{"compound": "bilayer Mn2NiSe4", "method": "ML-r²SCAN+rVV10", "remark": "this method failed a lab check", "work of separation [J/m²]": 0.47}
{"compound": "FeCl3 bilayer", "method": "ML-r²SCAN+rVV10", "remark": "this method failed a lab check", "work of separation [J/m²]": 0.19}